* KRb3Lu4O8 [R-3m, rhombohedral]: ML-r²SCAN ΔHf -2.95 eV atom⁻¹
* Zr7InFe4Pd5C [Immm, orthorhombic]: ML-r²SCAN ΔHf -0.48 eV atom⁻¹
* MoPt [P213]: ML-r²SCAN ΔHf -0.26 eV atom⁻¹
* Ti3Rh4In [R-3m, rhombohedral]: ML-r²SCAN ΔHf -0.77 eV atom⁻¹
* LiMoIn26P26 [F-43m, cubic]: ML-r2SCAN+rVV10 ΔHf -0.28 eV atom⁻¹
* TaRe3N6 [P63/mcm]: ML-r²SCAN ΔHf -0.40 eV atom⁻¹
* ZrRu4Ni4 [I41/acd, tetragonal]: ML-r²SCAN ΔHf -0.07 eV atom⁻¹
* Ca2AlSbO6 [P21/c, monoclinic]: ML-r2SCAN+rVV10 ΔHf -2.89 eV atom⁻¹
* AuMo2Al [Fm-3m, cubic]: ML-r²SCAN ΔHf 0.03 eV atom⁻¹
* CsTbTe2S6 [Cc, monoclinic]: ML-r2SCAN+rVV10 ΔHf -0.86 eV atom⁻¹
* Ac2SrO4 [P21/c, monoclinic]: ML-r²SCAN ΔHf -3.37 eV atom⁻¹
* Y3BiTe6 [Ia-3]: ML-r²SCAN ΔHf -1.30 eV atom⁻¹